Output of a DFT surrogate for materials that may not exist:

At the ML-r²SCAN level, TeCuNi3 (Cmmm) shows a width of hyperbolic range of 0.00 eV.
At the ML-r²SCAN level, hexagonal Zr2V3Ge (P63/mmc) shows a states at Fermi level with spin-orbit coupling of 0.7 per eV per atom.
According to ML-r²SCAN, tetragonal Sc18Ga25B12 (I4/mmm) has a reflectance (550 nm) of 53 %.
At the ML-r2SCAN+SOC level, monoclinic Mg9H7NO4Zn (C2/c) shows a valence spin splitting of 0.0 meV.
At the ML-r²SCAN level, tetragonal La2Pd3ZnSi4 (P-4m2) shows a bulk over shear modulus of 2.2.
At the ML-r2SCAN+rVV10 level, Na5Sr2Pd (P-3m1) shows a Young's modulus of 13 GPa.
According to ML-r²SCAN, trigonal SrGaSnH (P3m1) has a formation energy with spin-orbit coupling of -0.5 eV/atom.
According to ML-r²SCAN, orthorhombic Lu15Ga2Sn (Cmmm) has a vibrational free energy (298 K) of -69 meV/atom.
At the ML-r²SCAN level, monoclinic CuAuSe4 (C2/m) shows a states at Fermi level with spin-orbit coupling of 0.17 per eV per atom.
At the ML-r²SCAN level, SbO2 (I41/amd) shows a mean interband ε2 from 800 to 2500 nm of 4.
According to ML-r²SCAN, Ta12Mn16Nb5Ga3 (P63mc) has a reflectance (450 nm) of 55 %.
According to ML-r²SCAN, orthorhombic Nb8ZnGe2O2 (Ama2) has a resistivity times mean free path of 25 ×10⁻¹⁶ Ω m².
According to ML-r2SCAN+U and HSE06, monoclinic CaFe2F8 (C2) has a size of hydrostatic d of 1.6 pC/N.
At the ML-r²SCAN level, tetragonal MnCo2GaC (P4/mmm) shows a magnetisation of 0.06 T.
According to ML-r²SCAN, Ag3Bi7S12 (C2/m) has a cohesive energy of 3.1 eV/atom.
At the ML-r2SCAN+U level, monoclinic Ca2GaBiO6 (P21/c) shows a vibrational free energy (298 K) of 30 meV/atom.